Machine-learning estimates, not calculations

Q: What does estimated HSE06 give for an extra, interstitial K atom beside interstitial H in monoclinic HfO2?
A: The binding energy evaluated at mid-gap is -0.07 eV.